Surrogate-model predictions

surrogate HSE gives a Ga vacancy complexed with an O interstitial defect (V_Ga–O_i) in α-GaN (remark: shallow levels aren't counted) a (2+/1+) CTL above the VBM of 0.21 eV.